| compound | symmetry | system | method | median τ of heat-carrying phonons [ps] |
|---|---|---|---|---|
| Ga2SiO4F2 | Pnma | at 300 K | ML-r2SCAN | 21.4 |